Neural-network predictions for real and hypothetical materials (not simulated directly):

## BaCu<sub>2</sub>O<sub>2</sub> (space group I4<sub>1</sub>/amd), La substituting for Ba
ML-DD-RSH-CAM results
remark: further charges may be stable
transition level above valence band (+1/0): 3.41 eV

## indium antimonate (space group I4<sub>1</sub>md), native Sb interstitial
ML-r2SCAN with HSE06 band edges results
remark: further charges may be stable
transition level above valence band (+1/0): 2.39 eV

## indium orthotantalate (space group I4<sub>1</sub>/a), W substituting for Ta
ML-HSE06 results
remark: further charges may be stable
transition level above valence band (+1/0): 3.84 eV

## CdZnSe2 (space group Cm), Al on Zn's site
ML-r2SCAN+rVV10 with HSE06 band edges results
remark: further charges may be stable
transition level above valence band (+1/0): 1.82 eV

## BaFe<sub>2</sub>O<sub>7</sub>Sb<sub>2</sub> (space group R32), Sb on the Fe site
ML-HSE06 results
remark: further charges may be stable
transition level above valence band (+1/0): 1.31 eV

## Ba2AgSb (space group Fm-3m), Po on Sb's site
ML-HSE06 results
remark: further charges may be stable
transition level above valence band (+1/0): 0.41 eV

## disilver dimolybdate (space group P-1), H in an interstitial position
ML-HSE06 results
remark: further charges may be stable
transition level above valence band (+1/0): 2.24 eV

## IrO<sub>32</sub>V<sub>8</sub>Y<sub>7</sub> (space group I-4), vanadium on the Ir site
ML-r2SCAN with HSE06 band edges results
remark: further charges may be stable
transition level above valence band (+1/0): 1.38 eV

## Se<sub>4</sub>SnZn<sub>2</sub> (space group I-4), Nd substituting for Zn
ML-r2SCAN+rVV10 with HSE06 band edges results
remark: further charges may be stable; 4f levels left out
transition level above valence band (+1/0): 1.65 eV

## Cu<sub>2</sub>MgS<sub>2</sub>Se<sub>2</sub>Si (space group Fmm2), Tc substituting for Mg
ML-DD-RSH-CAM results
remark: further charges may be stable
transition level above valence band (+1/0): 0.98 eV

## strontium dioxide (space group Pnma), N substituting for O
ML-HSE06 results
remark: further charges may be stable
transition level above valence band (+1/0): 0.85 eV

## AcKSe<sub>14</sub>Sn<sub>2</sub>Sr<sub>10</sub> (space group Pc), Se on the Sr site
ML-r2SCAN+rVV10 with HSE06 band edges results
remark: further charges may be stable
transition level above valence band (+1/0): 0.36 eV